# Approximate values from a learned model for known or invented materials (not simulated directly)

Calculations on monoclinic Y₂PtMg in P2₁/m, No. 11 with ML-r²SCAN yield an ε″ (interband, 0.5 eV) of 74.

With ML-r2SCAN + SOC, we obtain for monoclinic VSbO₅ in C2/c, No. 15 a r²SCAN energy gap with spin-orbit interaction of 2.4 eV.

With ML-r2SCAN+rVV10, we obtain for orthorhombic La₃P₂As in Immm, No. 71 a C_abs/V of a small sphere in water (700–1350 nm) of 4.3 μm²/μm³.

With ML-r²SCAN, we obtain for monoclinic potassium lanthanum tungstate in C2/m, No. 12 (at T = 300 K) a median heat-carrier MFP of 17 nm.

With ML-r²SCAN, we obtain for tetragonal SrAg₂Sn₂ in I4/mmm, No. 139 a volume per atom of 26 Å3/atom.

Calculations on triclinic Mg₆MnFeCo₉ZnSn₆ in P1, No. 1 with ML-r²SCAN yield an energy advantage of parallel spin alignment over the best alternative arrangement of -23 meV per magnetic atom.

Calculations on AuPt2Zn8 in P-62m with ML-r²SCAN yield a lowest plasma frequency ω_p of 5.9 eV.

With ML-r²SCAN, we obtain for a neutral O vacancy defect (VO) in monoclinic Ti₃PbO₈ in P2, No. 3 a change in net spin moment caused by a single vacancy of 0.00 Bohr magnetons.

With ML-r²SCAN, we obtain for hexagonal Zr₆OsSb₂ in P-62m, No. 189 a transverse sound velocity of 2.7 km s⁻¹.

With ML-r²SCAN, we obtain for cubic AuInSe₂ in I-43m, No. 217 a net magnetic moment μ of 0.00 Bohr magnetons per atom.

With ML-r2SCAN+rVV10 shifted to the HSE06 gap, we obtain for monoclinic C₁₂H₁₀O₂ in P2₁/c, No. 14 a refractive index for 589 nm light polarised parallel to the c-axis of 1.9.

Calculations on triclinic B₈H₇NO in P-1, No. 2 with ML-r2SCAN+rVV10 yield a calculated density of 1.4 g/cc.

With ML-r²SCAN, we obtain for rhombohedral MnIn₄PS₈ in R3m, No. 160 a F_vib(200 K) of 15 meV/atom.

With ML-r²SCAN, we obtain for tetragonal sodium dysprosium tungstate in I-4, No. 82 a hole effective mass m_h* in the (001) plane of 2.3 m_e.

With ML-r2SCAN+U, we obtain for monoclinic V₃Ni₃CO₁₀ in Cm, No. 8 a F_vib(298 K) of 58 meV/atom.

Calculations on triclinic AlV₇C₇N in P1, No. 1 with ML-r²SCAN yield a maximum phonon gap of 63 cm⁻¹.